Rough figures, taken from calculations and perturbed at random

approximate DFT-HSE06 run on o-hafnium dioxide (Pca21), La(Hf)–La(Hf) complex finished: transition level ε(2-/0) measured from the VBM = 1.15 eV